Surrogate-model predictions

At the estimated HSE06 level, the Ba-on-Si substitution directly beside As at a site normally held by Si in α-quartz SiO2 (remark: shallow levels aren't counted) shows a thermodynamic charge transition level (+2/+1) from the valence band of 0.56 eV.
According to ML-estimated HSE06, a complex of one W atom in place of a host Al atom and In substituting for Al at nearest-neighbour separation in sapphire (Al2O3) (remark: shallow levels aren't counted) has a -1/-2 level relative to the VBM of 7.21 eV.
At the ML-estimated HSE06 level, the nearest-neighbour configuration of one Ta atom in place of a host Zn atom and the La-on-In substitution in InGaZnO4 (P2/m) (an ordered alloy) (remark: shallow levels aren't counted) shows a ε(+2/+1) referenced to the valence band edge of 2.73 eV.
At the surrogate HSE06 level, Ga on As's site next to interstitial Cl in zinc-blende GaAs (F-43m) (remark: shallow levels aren't counted) shows a position of the +1/0 level above the VBM of 0.31 eV.
According to surrogate HSE06, an extra, interstitial Cu atom beside Fe replacing a Hf atom in monoclinic HfO2 (remark: shallow levels aren't counted) has a position of the +2/+1 level above the VBM of 0.81 eV.
According to estimated HSE06, the Be_i-O_i pair in 4H-SiC (remark: shallow levels aren't counted) has a transition level above valence band (0/-2) of 3.11 eV.
According to ML-HSE06, C on O's site next to Zr on Zn's site in wurtzite ZnO (P63mc) (remark: shallow levels aren't counted) has a +4/+2 thermodynamic level (from VBM) of 0.06 eV.
According to ML-predicted HSE06, the Sb_In-F_i pair in zinc-blende InP (remark: shallow levels aren't counted) has a +1/0 charge-state transition energy above the VBM of 1.18 eV.
At the ML-predicted DFT-HSE06 level, substitutional oxygen adjacent to substitutional vanadium in diamond (C) (remark: shallow levels aren't counted) shows an acceptor ionization energy (-/0) of 3.4 eV.
At the ML-predicted HSE06 level, a Mg_Hf substitution next to a fluorine interstitial in HfZrO4 (Pc) (an ordered alloy) (remark: shallow levels aren't counted) shows an energy of the -1/-3 transition above the valence band top of 1.81 eV.
According to estimated HSE06, Zr occupying one Cd site adjacent to substitutional Y on the Cd site in zinc-blende CdTe (remark: shallow levels aren't counted) has a +3/+1 thermodynamic level (from VBM) of 1.13 eV.
At the estimated HSE06 level, the B_Al-Se_N complex in wurtzite AlN (P63mc) (remark: shallow levels aren't counted) shows a thermodynamic +4/+1 level above the valence band of 0.17 eV.
At the ML-estimated HSE06 level, the K_Ti-Sr_Ti complex in rutile TiO2 (P42/mnm) (remark: shallow levels aren't counted) shows a ε(+1/-1) − E_V of 0.62 eV.
At the estimated HSE06 level, a nearest-neighbor pair of a Mo_Zn substitution and Ga replacing a Zn atom in zinc-blende ZnSe (remark: shallow levels aren't counted) shows a +1/0 level, VBM-referenced of 2.06 eV.
At the ML-HSE06 level, a Be atom occupying a Mo site paired with a S_Mo substitution in 2H-MoS2 (P63/mmc) (remark: shallow levels aren't counted) shows a thermodynamic charge transition level (-2/-3) from the valence band of 1.07 eV.
According to ML-estimated HSE06, Sn on Sc's site next to Sr on Sc's site in cubic Sc2O3 (Ia-3) (remark: shallow levels aren't counted) has a +2/+1 level, VBM-referenced of 0.31 eV.
According to estimated HSE06, C on Ga's site next to interstitial O in monoclinic Ga2O3 (remark: shallow levels aren't counted) has a position of the +3/+2 level above the VBM of 0.57 eV.
According to ML-estimated HSE06, interstitial F next to interstitial Na in silicon (remark: shallow levels aren't counted) has a E(+2/0) − E_VBM of 0.32 eV.
According to surrogate HSE06, the Cl_Se substitutional defect adjacent to Br on the Se sublattice in 2H-WSe2 (P63/mmc) (remark: shallow levels aren't counted) has a +1/0 ionization level above the VBM of 1.35 eV.
According to ML-predicted HSE06, Al on Mg's site next to interstitial K in MgO (Fm-3m) (remark: shallow levels aren't counted) has a ε(+2/0) above the valence band maximum of 6.35 eV.
According to surrogate HSE06, W occupying one Zr site immediately neighbouring an interstitial Ni atom in monoclinic ZrO2 (remark: shallow levels aren't counted) has a -1/-2 level, VBM-referenced of 4.88 eV.
At the ML-estimated HSE06 level, a complex of a Ca atom occupying an Y site and a Mg_Y substitution in bixbyite Y2O3 (remark: shallow levels aren't counted) shows a location of ε(+1/0) above the valence band edge of 0.66 eV.
According to surrogate HSE06, Ge-site C paired with an interstitial vanadium atom in α-quartz GeO₂ (P3₁21) (remark: shallow levels aren't counted) has a (2+/1+) defect level above the top of the valence band of 3.05 eV.
At the ML-estimated HSE06 level, Zn on the Zr sublattice and W occupying one Zr site on neighbouring sites in zircon (ZrSiO4) (remark: shallow levels aren't counted) shows a 0/-1 thermodynamic level (from VBM) of 3.67 eV.
According to estimated HSE06 hybrid DFT, K on La's site next to interstitial vanadium (V, which isn't a vacancy) in hexagonal La2O3 (P-3m1) (remark: shallow levels aren't counted) has an E(0/+) - E_VBM of 3.05 eV.
At the ML-predicted HSE06 level, Br on F's site next to interstitial Cr in fluorite CaF2 (remark: shallow levels aren't counted) shows a transition level above valence band (0/-1) of 8.61 eV.
At the estimated HSE06 level, the 1NN complex of a vacancy on the Si sublattice with interstitial Na in beta-Si3N4 (P63/m) (remark: shallow levels aren't counted) shows a position of the -1/-2 level above the VBM of 2.12 eV.
At the surrogate HSE06 level, a S_O substitution beside Hf replacing an In atom in c-In2O3 (remark: shallow levels aren't counted) shows a +5/+3 level, VBM-referenced of 0.54 eV.
At the surrogate HSE06 level, the W_Ga-Co_i pair in wurtzite GaN (remark: shallow levels aren't counted) shows a transition level for +3/+2 relative to the VBM of 1.19 eV.
At the estimated HSE06 level, the nearest-neighbour pair of F occupying one O site and the Ga_La substitutional defect in rhombohedral LaAlO3 (remark: shallow levels aren't counted) shows a +2/+1 thermodynamic level (from VBM) of 0.12 eV.
At the ML-predicted HSE06 level, the 1NN complex of a single Zn atom replacing Ge with the Zn_Ge substitutional defect in germanium (remark: shallow levels aren't counted) shows a ε(-3/-4) above the valence band maximum of 0.7 eV.
At the ML-estimated HSE06 level, substitutional Y on the W sublattice next to a Li interstitial in 2H-WS2 (P63/mmc) (remark: shallow levels aren't counted) shows a position of the 0/-1 level above the VBM of 0.31 eV.